Pd2AgAl8 (C2/m, No. 12) / ML-r2SCAN / atomization energy per atom: 3.96 eV atom⁻¹
C12H12F4O8Ca (P-1) / ML-r2SCAN+rVV10 / atomization energy per atom: 4.96 eV atom⁻¹
ordered ScTi2As1.6P2.4 (P4/nmm, No. 129) / ML-r2SCAN+rVV10 / atomization energy per atom: 5.11 eV atom⁻¹
Ti2B (Pnma, No. 62) / ML-r2SCAN / atomization energy per atom: 5.71 eV atom⁻¹
FeOsIr (Ama2, No. 40) / ML-r2SCAN / atomization energy per atom: 6.64 eV atom⁻¹
TaAl2GePt (P2_1, No. 4) / ML-r2SCAN / atomization energy per atom: 5.46 eV atom⁻¹
Mo3Ga3Si2As (C2, No. 5) / ML-r2SCAN+rVV10 / atomization energy per atom: 4.75 eV atom⁻¹
FeSi12OsAl2 (P4/mmm, No. 123) / ML-r2SCAN / atomization energy per atom: 4.70 eV atom⁻¹
Si8Sn3Ge38Se3 (Cmmm, No. 65) / ML-r2SCAN+rVV10 / atomization energy per atom: 4.05 eV atom⁻¹
Sn2TeTa (P2_1/m, No. 11) / ML-r2SCAN+rVV10 / atomization energy per atom: 4.54 eV atom⁻¹
Y2ZrO5 (C2/c, No. 15) / ML-r2SCAN / atomization energy per atom: 7.32 eV atom⁻¹
ordered Rb0.5K0.5HgAs (P4/mmm, No. 123) / ML-r2SCAN+rVV10 / atomization energy per atom: 1.96 eV atom⁻¹